{"compound": "RbTlSrBr6", "space_group": "P312", "method": "ML-r2SCAN+rVV10", "electron band mass [mₑ]": 0.97}